# Approximate values from a learned model for possibly hypothetical materials (not calculations)

Crystal  Space group  Method  Free-carrier plasma frequency [eV]
Hf-Cr-Ga-Ni compound HfCr3GaNi  P4/nmm  ML-r2SCAN  2.49